Surrogate-model predictions for possibly hypothetical materials

We ran ML-DFT-r2SCAN on the CsKAs8Ru2Pt6 (131) surface in Amm2 and found that its surface energy is 0.61 J/m2.

When the (010) surface of VNi3 in Pmmn is calculated with ML-DFT-r2SCAN, the surface energy is 2.78 J/m2.

When the (0001) surface of CdCl2 in P-3m1 is calculated with ML-r2SCAN+rVV10, the surface energy is 0.10 J/m2.

We ran ML-DFT-PBEsol on the LiSc2Ga4W (210) surface in P4/mmm and found that its surface energy is 1.46 J/m2.

When the Na3MgHSb2O8 (010) surface in P-1 is calculated with ML-DFT-r2SCAN, the surface energy is 0.74 J/m2.

We ran ML-DFT-r2SCAN on the Hg15SnTe8S8 (201) surface in C2 and found that its surface energy is 0.16 J/m2.

When a (210)-oriented surface of CaSc7V7O28(SeO4) in Fmm2 is calculated with ML-DFT-r2SCAN, the surface energy is 0.79 J/m2.

We ran ML-r2SCAN+U on the AgTaO4 (102) surface in I-4 and found that its surface energy is 0.66 J/m2.

When the Zr48AlSi15 (100) surface in P1 is calculated with ML-DFT-r2SCAN, the surface energy is 1.93 J/m2.

When the Fe2ZnGe (103) surface in P4/mmm is calculated with ML-r2SCAN+rVV10, the surface energy is 1.62 J/m2.

We ran ML-r2SCAN+rVV10 on the (-112) surface of Tl4SiSeS6 in P-1 and found that its surface energy is 0.25 J/m2.

When the Au2CSe (001) surface in Amm2 is calculated with ML-DFT-r2SCAN, the surface energy is 0.19 J/m2.

We ran ML-DFT-r2SCAN on the (100) surface of Zr2TaAl3 in Cmcm and found that its surface energy is 2.05 J/m2.

We ran ML-DFT-r2SCAN on the (101) surface of LuFe2 in Imma and found that its surface energy is 1.81 J/m2.

We ran ML-r2SCAN+rVV10 on the (103) surface of NbSn2Bi in P4/nmm and found that its surface energy is 0.82 J/m2.

When the Na2Sr2(O2)3 (100) surface in I2_13 is calculated with ML-DFT-r2SCAN, the surface energy is 0.53 J/m2.